Estimates for ideal, clean interfaces

NdGa2(10-11) (P6/mmm) covered by Ni3Se2(11-20) (R32) was studied in estimated r²SCAN+rVV10, where its work of separation equals 2.9 J/m².

Within estimated r²SCAN+rVV10, Pd(100) (Fm-3m) covered by Ir3Ge7(100) (Im-3m) is found to have a work of separation of 3.7 J/m².

Within estimated r²SCAN+rVV10, Pm-3m Cu3Au(100) on Pnma Ni2Si(001) is found to have a work of separation of 3.5 J/m².

ZnSnF6(01-12) (R-3) covered by XeIF7(001) (I4/m) was studied in estimated r²SCAN+rVV10, where its work of separation equals 0.2 J/m².

RbIO3(11-20) (R3m) covered by W(100) (Im-3m) was studied in estimated r²SCAN+rVV10 (remark: this method failed a lab check: work of separation), where its work of separation equals 4.2 J/m².

GaAs(100) (F-43m) covered by NbGa3(001) (I4/mmm) was studied in estimated r²SCAN+rVV10 (remark: this method failed a lab check: work of separation), where its work of separation equals 1.7 J/m².

Within estimated r²SCAN+rVV10, Ni(100) (Fm-3m) covered by RuB2(110) (Pmmn) is found to have a work of separation of 4.5 J/m².

Within estimated r²SCAN+rVV10, LaCu2(0001) (P6/mmm) covered by ScB2(11-20) (P6/mmm) is found to have a work of separation of 3.2 J/m².

ZrO2(110) (Fm-3m) covered by BaZrO3(110) (Pm-3m) was studied in estimated r²SCAN+rVV10, where its work of separation equals 1.7 J/m².

MoSe2(0001) (P63/mmc) covered by IrAs3(100) (Im-3) was studied in estimated r²SCAN+rVV10, where its work of separation equals 0.3 J/m².

Within estimated r²SCAN+rVV10, RbHoSe2(10-14) (R-3m) covered by Rh(111) (Fm-3m) (remark: this method failed a lab check: work of separation) is found to have a work of separation of 1.6 J/m².

Within estimated r²SCAN+rVV10, Li(110) on Y-ended YB2(11−21) (aluminium diboride structure) (remark: this method has passed no lab check, and failed one on pairs that react) is found to have a work of separation of 1.4 J/m².

Within estimated r²SCAN+rVV10, CuGaSe2(110) (I-42d) covered by Cu2SnS3(010) (Cc) is found to have a work of separation of 1.3 J/m².

Within estimated r²SCAN+rVV10, Si(110) (Fd-3m) covered by NdPt2(111) (Fd-3m) (remark: this method failed a lab check: work of separation) is found to have a work of separation of 3.2 J/m².

Within estimated r²SCAN+rVV10, a Bi(0001) coating on Li2O(110) (antifluorite structure) (remark: this method failed a lab check: a work of adhesion's change between two substrates) is found to have a work of separation of 0.3 J/m².

Within estimated r²SCAN+rVV10, FeB(210) (Pnma) covered by ZrAl3(001) (I4/mmm) is found to have a work of separation of 3.4 J/m².

Within estimated r²SCAN+rVV10, Fm-3m SrF2(110) on P21/c Ca3WO6(010) is found to have a work of separation of 0.9 J/m².

Within estimated r²SCAN+rVV10, P6/mmm ThNi2(0001) on I4/mmm VNi3(101) is found to have a work of separation of 5.3 J/m².

SrTiO3(100) (Pm-3m) covered by Ho(10-10) (P63/mmc) was studied in estimated r²SCAN+rVV10 (remark: this method failed a lab check: work of separation), where its work of separation equals 2.7 J/m².

P21212 As2SO6(001) on P3121 BaZnO2(10-10) was studied in estimated r²SCAN+rVV10, where its work of separation equals 0.5 J/m².

Within estimated r²SCAN+rVV10, I4/mcm Co2B(110) on Cmcm ZrSi2(010) is found to have a work of separation of 5.1 J/m².

InBr(010) (Cmcm) covered by NiSb2(101) (Pnnm) was studied in estimated r²SCAN+rVV10 (remark: this method failed a lab check: work of separation), where its work of separation equals 0.5 J/m².

AlInN2(010) (Pmc21) [wurtzite (10-10)] covered by Sr(10-10) (P63/mmc) was studied in estimated r²SCAN+rVV10 (remark: this method failed a lab check: work of separation), where its work of separation equals 2.2 J/m².

Within estimated r²SCAN+rVV10, NaYS2(10-14) (R-3m) covered by Cu2SiSe3(010) (Cc) is found to have a work of separation of 0.6 J/m².

CaSO4(001) (Cmcm) covered by MoTe2(0001) (P63/mmc) was studied in estimated r²SCAN+rVV10, where its work of separation equals 0.3 J/m².

Within estimated r²SCAN+rVV10, R-3m HgIn(11-20) on P6/mmm ThIr5(10-10) is found to have a work of separation of 2.5 J/m².

P6/mmm HfB2(10-11) on Im-3m W(111) was studied in estimated r²SCAN+rVV10, where its work of separation equals 4.1 J/m².

Within estimated r²SCAN+rVV10, ZrSi(111) (Cmcm) covered by Nb3Sn(100) (Pm-3n) is found to have a work of separation of 3.1 J/m².

Within estimated r²SCAN+rVV10, ErSb(100) (Fm-3m) covered by YB2(10-11) (P6/mmm) is found to have a work of separation of 1.5 J/m².

Y3Ge4(001) (Cmcm) covered by LiPd(0001) (P-6m2) was studied in estimated r²SCAN+rVV10, where its work of separation equals 2.6 J/m².

ErAs(100) (Fm-3m) covered by Cu3Ge(001) (Pmmn) was studied in estimated r²SCAN+rVV10, where its work of separation equals 1.7 J/m².

Within estimated r²SCAN+rVV10, ErMg(100) (Pm-3m) covered by Sr2Nb5O9(001) (P4/mmm) is found to have a work of separation of 2.5 J/m².